Compound; Functional; Remark; Result
In0.4375Ga0.5625As0.1875P0.8125/Ga0.5625In0.4375P (substrate: Al0.75Ga0.25P(110)); ML-HSE06+SOC; this method failed a lab check; CBO (In0.4375Ga0.5625P relative to In0.4375Ga0.5625As0.1875P0.8125) 0.07 eV
In0.25Al0.5625Ga0.1875P/GaAs (substrate: GaAs(001)); ML-HSE06+SOC; this method failed a lab check; CBO (GaAs relative to In0.25Al0.5625Ga0.1875P) 0.00 eV
In0.8125Ga0.1875As0.4375Sb0.5625/In0.875Al0.125As0.875Sb0.125 (substrate: GaAs0.1875Sb0.8125(001)); ML-HSE06+SOC; this method failed a lab check; CBO (In0.875Al0.125As0.875Sb0.125 relative to In0.8125Ga0.1875As0.4375Sb0.5625) -0.19 eV
InP/In0.625Al0.375As0.875P0.125 on AlAs(110); ML-HSE06+SOC; this method failed a lab check; CBO (In0.625Al0.375As0.875P0.125 relative to InP) 0.09 eV
Ga0.6875In0.3125As/GaAs (substrate: Si0.5Ge0.5(001)); ML-HSE06+SOC; this method failed a lab check; CBO (GaAs relative to In0.3125Ga0.6875As) 0.31 eV
Al0.25Ga0.75As0.6875P0.3125/GaAs (substrate: Hg0.3125Mg0.6875S(110)); ML-HSE06+SOC; this method failed a lab check; CBO (GaAs relative to Al0.25Ga0.75As0.6875P0.3125) -0.27 eV
Al0.4375In0.5625As/In0.25Al0.75As0.625P0.375 (substrate: GaSb(110)); ML-HSE06+SOC; this method failed a lab check; CBO (In0.25Al0.75As0.625P0.375 relative to In0.5625Al0.4375As) 0.29 eV
In0.0625Al0.9375As0.75Sb0.25/AlP0.1875As0.8125 (substrate: GaAs(001)); ML-HSE06+SOC; this method failed a lab check; CBO (AlAs0.8125P0.1875 relative to In0.0625Al0.9375As0.75Sb0.25) -0.06 eV
Ga0.125Al0.875P/AlP0.4375As0.5625 (substrate: GaAs(001)); ML-HSE06+SOC; this method failed a lab check; CBO (AlAs0.5625P0.4375 relative to Al0.875Ga0.125P) 0.17 eV
In0.125Al0.375Ga0.5As0.1875Sb0.8125/Ga0.875Al0.125Sb (substrate: GaSb(001)); ML-HSE06+SOC; this method failed a lab check; CBO (Al0.125Ga0.875Sb relative to In0.125Al0.375Ga0.5As0.1875Sb0.8125) -0.04 eV
Ge0.65625Si0.34375/Si0.3125Ge0.65625Sn0.03125 (substrate: Ge(001)); ML-HSE06+SOC; this method failed a lab check; CBO (Si0.3125Ge0.65625Sn0.03125 relative to Si0.34375Ge0.65625) 0.09 eV
Ga0.6875Al0.3125As/Mg0.9375Hg0.0625S (substrate: InP(001)); ML-HSE06+SOC; this method failed a lab check; CBO (Hg0.0625Mg0.9375S relative to Al0.3125Ga0.6875As) 0.21 eV
Ga0.625In0.375As/In0.875Ga0.125P0.75Sb0.25 (substrate: GaSb(001)); ML-HSE06+SOC; this method failed a lab check; CBO (In0.875Ga0.125P0.75Sb0.25 relative to In0.375Ga0.625As) 0.33 eV
In0.9375Ga0.0625As0.9375Sb0.0625/In0.125Al0.125Ga0.75As (substrate: GaP(001)); ML-HSE06+SOC; this method failed a lab check; CBO (In0.125Al0.125Ga0.75As relative to In0.9375Ga0.0625As0.9375Sb0.0625) 0.76 eV
ZnTe0.625Se0.375/Ga0.5625Al0.4375Sb (substrate: InP(001)); ML-HSE06+SOC; this method failed a lab check; CBO (Al0.4375Ga0.5625Sb relative to ZnSe0.375Te0.625) 0.02 eV
AlAs0.6875Sb0.3125/In0.3125Al0.6875As0.3125P0.6875 on GaAs(001); ML-HSE06+SOC; this method failed a lab check; CBO (In0.3125Al0.6875As0.3125P0.6875 relative to AlAs0.6875Sb0.3125) 0.02 eV